# Approximate values from a learned model for materials that may not exist

* MgHf2Pt2 in P4/mbm: ML-DFT (r2SCAN) average imaginary part of the interband relative permittivity (800–2500 nm) 39.1
* HfCrAgS4 in #74: ML-r2SCAN and PBEsol+U ionic dielectric constant 9.5
* Ca3Y2Sb4 in Cc: ML-r2SCAN+rVV10 widest phononic band gap 2 1/cm
* Zr3InC2Bi in #107: ML-DFT (r2SCAN) g(EF) 0.317 per eV per atom